Machine-learning estimates, not calculations

{"formula": "Fm-3m Pd(100) on P-421m AgYTe2(001)", "xc": "estimated r²SCAN+rVV10", "remark": "this method failed a lab check: work of separation", "W_sep [J m⁻²]": 2.05}
{"formula": "I41/a CaZnF4(001) on Pm-3m K3OI(100)", "xc": "estimated r²SCAN+rVV10", "W_sep [J m⁻²]": 1.65}
{"formula": "Fm-3m Cu(100) on Cmcm ScGe(111)", "xc": "estimated r²SCAN+rVV10", "W_sep [J m⁻²]": 2.36}
{"formula": "silver metasilicate (001) on magnesium tungstate (010)", "xc": "estimated r²SCAN+rVV10", "W_sep [J m⁻²]": 0.53}
{"formula": "Pnma Nb2C(100) on P-3m1 Ti2O(0001)", "xc": "estimated r²SCAN+rVV10", "W_sep [J m⁻²]": 4.35}
{"formula": "aluminum(111) coating on MnP-structured platinum silicide (011)", "xc": "estimated r²SCAN+rVV10", "remark": "this method has passed no lab check, and failed one on pairs that react", "W_sep [J m⁻²]": 2.13}
{"formula": "nickel antimonide (101̄1) on cubic copper(I) iodide (100)", "xc": "estimated r²SCAN+rVV10", "remark": "this method failed a lab check: work of separation", "W_sep [J m⁻²]": 0.99}
{"formula": "P-3m1 TiSe2(0001) on P6/mmm LaCu2(10-10)", "xc": "estimated r²SCAN+rVV10", "W_sep [J m⁻²]": 1.79}
{"formula": "Ti₃Ge(110) on iron(110)", "xc": "estimated r²SCAN+rVV10", "W_sep [J m⁻²]": 4.02}
{"formula": "BaAg₅(0001) on cesium fluoride (100)", "xc": "estimated r²SCAN+rVV10", "remark": "this method failed a lab check: work of separation", "W_sep [J m⁻²]": 0.48}
{"formula": "tetrairon nitride (100) on cubic cadmium sulfide (100)", "xc": "estimated r²SCAN+rVV10", "remark": "this method failed a lab check: work of separation", "W_sep [J m⁻²]": 2.65}
{"formula": "zinc(0001) on VTc(111)", "xc": "estimated r²SCAN+rVV10", "W_sep [J m⁻²]": 3.68}
{"formula": "Fm-3m YH2(110) on Fd-3m NdMg2(100)", "xc": "estimated r²SCAN+rVV10", "W_sep [J m⁻²]": 1.59}
{"formula": "nickel monoboride (111) on antimony triiodide (101̄1)", "xc": "estimated r²SCAN+rVV10", "remark": "this method failed a lab check: work of separation", "W_sep [J m⁻²]": 0.58}
{"formula": "HoHg(100) on SrZnF₄(001)", "xc": "estimated r²SCAN+rVV10", "remark": "this method failed a lab check: work of separation", "W_sep [J m⁻²]": 2.4}
{"formula": "YMg(111) on tantalum(100)", "xc": "estimated r²SCAN+rVV10", "W_sep [J m⁻²]": 2.57}